Within ML-r2SCAN+rVV10, monolayer SnSe2 on Mg(10-10) is found to have an ideal work of separation (unrelaxed) of 5.85 J m⁻².

Within ML-r2SCAN with HSE06 band edges, Hf5Si3 in contact with AlN (10-10) (remark: this method failed a lab check) is found to have a Schottky barrier to the conduction band of 2.38 eV.

Within ML-r²SCAN, monoclinic Ca2 Ga21 Se26 Sn1 [C2, no. 5] is found to have a ħω_p of 1.23 eV.

hexagonal Ge3 N4 [P63/m, no. 176] was studied in ML-r2SCAN, averaged at 300 K, over all directions, where its average effective mass of holes equals 1.53 m_e.

trigonal Cu2 In7 [P-31m, no. 162] was studied in ML-r²SCAN, where its bulk modulus equals 53 GPa.

BaMgO2 [R-3m] was studied in ML-r²SCAN, where its formation energy from the elements equals -2.52 eV/atom.

tetragonal Sc1 Si9 [I-4, no. 82] was studied in ML-r²SCAN, where its formation energy from the elements equals 0.01 eV/atom.

rhombohedral La3 Rh8 Y1 [R3m, no. 160] was studied in ML-r²SCAN, where its modulus of elasticity in shear equals 46.7 GPa.

The (100) surface of Tm3Pt3Ni8 [Immm] was studied in ML-r²SCAN, where its vacuum work function equals 4.12 eV.

Within ML-r²SCAN, tetragonal Cr2 Mo1 Ta3 [P4/mmm, no. 123] is found to have a modulus of elasticity in shear of 77 GPa.

Within ML-r²SCAN, monoclinic Np2 O12 Rb1 Sb2 Tl1 [C2/m, no. 12] is found to have an effective mass (holes) of 7.4 m_e.

Within ML-r2SCAN+rVV10, neutral Va_Te in rhombohedral K1 Nd1 Se1 Te1 [R3m, no. 160] (Te-rich limit) is found to have an E_form of 4.32 eV.

Within ML-r²SCAN, a PtNb/amorphous SiO2 gate stack (remark: a learned potential made the glass) is found to have a work of separation W_sep without relaxation of 1.32 J m⁻².

Within ML-r²SCAN, amorphous Ge39Te40S21 (remark: a learned potential made the glass) is found to have an ε(0) of 19.7.

triclinic In2 O12 Pb3 Se2 Te13 Y3 [P1, no. 1] was studied in ML-HSE06, where its estimated bandgap equals 0.21 eV.

Within ML-r2SCAN+rVV10, monoclinic Mg5 O8 Ti1 Zn1 [C2/c, no. 15] is found to have an estimated bandgap of 3.31 eV.

Within ML-r2SCAN with HSE06 band edges, PtIn2 in contact with diamond (001) (remark: this method failed a lab check) is found to have a Schottky barrier to the conduction band of 4.55 eV.

Within ML-r²SCAN, orthorhombic Al4 Ca3 Zn2 [Cmmm, no. 65] is found to have a formation energy from the elements of -0.30 eV/atom.

amorphous Sc73Sr27 oxynitride with 48% N was studied in ML-r²SCAN (remark: a learned potential made the glass), where its ε(0) equals 20.1.

a Ni (111) coating on Ti-terminated 312 MAX-structured Ti3SiC2 (0001) was studied in ML-r2SCAN+rVV10 (remark: this method failed a lab check), where its work of separation equals 5.30 J m⁻².

hexagonal CdSe (10-10) with a Ti3Al (0001) overlayer was studied in ML-r2SCAN+rVV10 with HSE06 band edges (remark: this method failed a lab check), where its Schottky barrier to the conduction band equals -0.19 eV.

Within an ML model of a learned potential, glassy Si0.91Al0.05Mg0.04O1.935 is found to have a ρ of 2.21 g cm⁻³.

Neutral Va_W in tetragonal Si4 Ta1 W1 [P4/nmm, no. 129] (W-rich limit) was studied in ML-r²SCAN, where its E_form equals 2.94 eV.

Ni(001) on CdF2(110) (fluorite structure) was studied in ML-r2SCAN+rVV10 (remark: this method failed a lab check), where its work of separation equals 1.45 J m⁻².

Within ML-r2SCAN+rVV10 with HSE06 band edges, La3TaO7 (001)/CuGaSe2 (110) is found to have a valence band offset E_v(La3TaO7) − E_v(CuGaSe2) of -2.47 eV.

triclinic Co3 Ni2 O8 [P-1, no. 2] was studied in ML-r2SCAN+U (remark: without LO-TO splitting), where its maximum zone-center phonon frequency (no LO-TO splitting) equals 692 cm^-1.

monoclinic Er1 Li1 O12 P4 [C2/c, no. 15] was studied in ML-r²SCAN, where its effective mass (holes) equals 14.3 m_e.

Within ML-HSE06, rhombohedral N2 Na1 P1 [R-3m, no. 166] (remark: without LO-TO splitting) is found to have a maximum zone-center phonon frequency (no LO-TO splitting) of 1116 cm^-1.

NH4Mn(NH3)O(PO4) [P21] was studied in ML-r2SCAN+U+rVV10 (remark: without LO-TO splitting), where its maximum zone-center phonon frequency (no LO-TO splitting) equals 3666 cm^-1.

Zn(0001) on Al2O3(0001) (corundum structure) was studied in ML-r2SCAN+rVV10 (remark: this method failed a lab check), where its work of separation equals 0.78 J m⁻².

Within ML-r²SCAN, tetragonal Cd4 O5 Sr1 [I4/m, no. 87] is found to have a κ_L (avg., isotopically pure, 300 K, r2SCAN-BTE) of 4.9 W/(m K).

tetragonal Fe2 Ta5 W5 [P4/mmm, no. 123] was studied in ML-r²SCAN, where its electron-phonon resistivity at 300 K equals 16.3 μΩ-cm.